Estimates, from a fitted model

For each compound: ML-estimated a-axis lattice constant [nm]; ML-estimated enthalpy of formation ΔH_f [eV/atom]
Pd2.852Au0.22Sn0.464Ge0.464 (Pm-3m) 0.408 -0.46
In0.398Tl0.597Se0.995B0.01 (P63/mmc) 0.78 -0.54
CeGe2Rh2 (I4/mmm) 0.417 -0.9
BaMnBiCoO6 (R-3c) 0.599 -1.9
NbAl2 (P63/mmc) 0.484 -0.41
Ti0.7V2.3AlC2 (P63/mmc) 0.293 -0.63
SrTiZn4P4O17 (P4212) 0.94 -2.6
La3Co4Sn12.6In0.4 (Pm-3n) 1.02 -0.43